Estimates for ideal, clean interfaces

- film of cubic MgSe2 (110) on tetragonal MgF2 (110): ML-predicted r²SCAN+rVV10 separation work 1.09 J m⁻²
- film of SnSe (010) (Cmcm) on zinc-blende AlSb (100): ML-predicted r²SCAN+rVV10 separation work 0.7 J m⁻²
- Pm-3m RuAl(111) on Im-3m Na(100): ML-predicted r²SCAN+rVV10 separation work 1.7 J m⁻²
- film of tetragonal W5Si3 (110) on cubic TiNiSn (110): ML-predicted r²SCAN+rVV10 (remark: this method failed a lab check: work of separation) separation work 3.79 J m⁻²
- film of cubic TiRu (100) on cubic ScNiBi (110): ML-predicted r²SCAN+rVV10 (remark: this method failed a lab check: work of separation) separation work 3.08 J m⁻²
- Fd-3m ZrW2(111) on R-3c Al2O3(01-12): ML-predicted r²SCAN+rVV10 (remark: this method failed a lab check: work of separation) separation work 2.18 J m⁻²
- film of rhombohedral Ni3S2 (10-11) on cubic GaAs (110): ML-predicted r²SCAN+rVV10 (remark: this method failed a lab check: work of separation) separation work 0.65 J m⁻²
- film of L12 ScRh3 (110) on tetragonal CuAlSe2 (110): ML-predicted r²SCAN+rVV10 (remark: this method failed a lab check: work of separation) separation work 2.43 J m⁻²
- film of monoclinic Nb2Se3 (10-1) on cubic Mo3Ge (110): ML-predicted r²SCAN+rVV10 separation work 2.32 J m⁻²
- film of body-centered tetragonal In (101) on tetragonal Bi2O2Te (101): ML-predicted r²SCAN+rVV10 (remark: this method failed a lab check: work of separation) separation work 0.63 J m⁻²
- film of β-Mo2N (100) on orthorhombic PtGe2 (110): ML-predicted r²SCAN+rVV10 separation work 2.42 J m⁻²
- film of tetragonal FePt (101) on rhombohedral CuRhO2 (11-20): ML-predicted r²SCAN+rVV10 (remark: this method failed a lab check: work of separation) separation work 2.39 J m⁻²
- film of orthorhombic SrHfO3 (001) on orthorhombic BaMgF4 (010): ML-predicted r²SCAN+rVV10 separation work 0.99 J m⁻²
- film of hexagonal LiPd (10-11) on TiO2 (101) (P4_2/mnm): ML-predicted r²SCAN+rVV10 (remark: this method failed a lab check: work of separation) separation work 1.89 J m⁻²
- film of hexagonal Hf (0001) on cubic LuMg (100): ML-predicted r²SCAN+rVV10 separation work 2.91 J m⁻²
- film of pyrite-type PtAs2 (110) on orthorhombic InOF (101): ML-predicted r²SCAN+rVV10 separation work 0.89 J m⁻²
- film of rhombohedral LiPb (10-11) on trigonal Ti2O (10-10): ML-predicted r²SCAN+rVV10 separation work 2.39 J m⁻²
- film of orthorhombic AuSn4 (010) on cubic BP (100): ML-predicted r²SCAN+rVV10 (remark: this method failed a lab check: work of separation) separation work 1.89 J m⁻²
- film of hexagonal Nb4AlC3 (0001) on fcc Ni (111): ML-predicted r²SCAN+rVV10 separation work 5.02 J m⁻²
- film of hexagonal Hf (0001) on 4H SiC (0001)A: ML-predicted r²SCAN+rVV10 (remark: this method failed a lab check: work of separation) separation work 5.75 J m⁻²
- film of rhombohedral PdCoO2 (01-12) on wurtz-stannite Cu2ZnSiS4 (010): ML-predicted r²SCAN+rVV10 (remark: this method failed a lab check: work of separation) separation work 0.97 J m⁻²
- film of spinel Mg2GeO4 (110) on orthorhombic LaYO3 (100): ML-predicted r²SCAN+rVV10 separation work 2.66 J m⁻²
- film of hexagonal Ru (10-11) on cubic ZnS (100): ML-predicted r²SCAN+rVV10 (remark: this method failed a lab check: work of separation) separation work 2.49 J m⁻²
- P42/nmc HfO2(101) on Pmn21 Cu3AsS4(010): ML-predicted r²SCAN+rVV10 separation work 0.75 J m⁻²